# Machine-learning estimates for known or invented materials

At the ML-r²SCAN level, SnGaMgY (space group Pmmm) shows a spectral width of the hyperbolic regime of 0.000 eV.